formula & space group & case & method & result \\
\hline
cubic Ta2ReCo & Fm-3m & - & ML-DFT (r2SCAN) & transverse sound speed 2.55 km/s \\
orthorhombic Pt2TiAl & Pmmm & - & ML-DFT (r2SCAN) & volume 14.9 Å³ per atom \\
orthorhombic Y3Rh3Zn8 & Immm & - & ML-DFT (r2SCAN) & interband ε2 (1 eV) 47.3 \\
rhombohedral Ca3V(BO3)3 & R-3 & - & ML-r2SCAN+U & predicted gap slope with log volume 0.37 eV \\
monoclinic AgScO2 & P2/m & 300 K & ML-DFT (r2SCAN) & frequency below which heat is carried (50%) 108 cm-1 \\
hexagonal CaFe5 & P6/mmm & - & ML-DFT (r2SCAN) & elastic constant (C33) 191 GPa \\
ZnSnAs2 & I-42d & (111) surface & ML-DFT (r2SCAN) & predicted gap at face 0.32 eV \\
monoclinic MgZr4(PO4)6 & Pc & - & ML-DFT (r2SCAN) & volume 14.4 Å³ per atom \\
SbSF3 & I4/mcm & - & ML-r2SCAN+rVV10 & mean phonon frequency 246 cm-1 \\
Au3Mn3B4 & Amm2 & - & ML-DFT (r2SCAN) & Poisson ratio 0.309 \\
orthorhombic NaAl2N3 & Immm & - & ML-DFT (r2SCAN) & elastic constant (C13) 67 GPa \\
monoclinic Ni4Ge3Si & P2_1/m & - & ML-DFT (r2SCAN) & vibrational free energy (1000 K) -334 meV/atom \\
monoclinic BaAcAlS4 & P2_1/m & - & ML-r2SCAN + spin-orbit coupling & r2SCAN gap with the coupling 2.50 eV \\
monoclinic AuY3Ga & P2_1 & - & ML-DFT (r2SCAN) & resistivity times mean free path along best axis 30.1 ×10⁻¹⁶ Ω m² \\
monoclinic Ga4Bi3Te6As2S3 & P2/c & - & ML-r2SCAN+rVV10 & cohesive energy 3.14 eV/atom \\
hexagonal Ca2Co2SbP & P-6m2 & - & ML-DFT (r2SCAN) & rms Fermi velocity 3.27 ×10⁵ m/s \\